Rough figures, taken from calculations and perturbed at random.

For reference, the approximate r²SCAN+rVV10 work of separation for Pd(111) deposited on V2O5(001) (remark: this method failed a lab check: work of separation) is 1.11 J/m².
For HfN(100) deposited on AlN(10-10) (remark: this method failed a lab check: work of separation), approximate r²SCAN+rVV10 gives the work of separation as 1.8 J/m².
For reference, the approximate r²SCAN+rVV10 work of separation for ZnGeN2(100) deposited on HgCdO2(100) is about 1.4 J/m².
In approximate r²SCAN+rVV10, the work of separation associated with Ca3WO6(010) deposited on ZnSiAs2(110) is 1.6 J/m².
Approximate r²SCAN+rVV10 puts the work of separation for Pt3Te4(0001) deposited on ZrSiO4(100) (remark: this method failed a lab check: work of separation) at 0.7 J/m².
What does approximate r²SCAN+rVV10 give for the work of separation of hexagonal GaN(10-10) deposited on MgO2H2(0001)? about 1.0 J/m².
Result for Ta2N(10-10) deposited on AlGaN2(100) [wurtzite (11-20)] (remark: this method failed a lab check: work of separation), approximate r²SCAN+rVV10 level, work of separation: about 4.00 J/m².
Approximate r²SCAN+rVV10 work of separation for Pd3Sn(100) deposited on TaB2(10-12): about 4.53 J/m².
The work of separation that approximate r²SCAN+rVV10 assigns to Sb2Se3(100) deposited on YPtSb(110) is about 1.00 J/m².
Going by approximate r²SCAN+rVV10, the work of separation for LuS(100) deposited on BaCu2S2(100) (remark: this method failed a lab check: work of separation) should be 1.9 J/m².
Within the approximate r²SCAN+rVV10 approximation, the work of separation for bilayer CaThBr6 takes the value about 0.21 J/m².
Note that the approximate r²SCAN+rVV10 work of separation for Pm-3m TiIr3(100) on P63/mcm Sc5Ge3(10-10) is about 4.81 J/m².
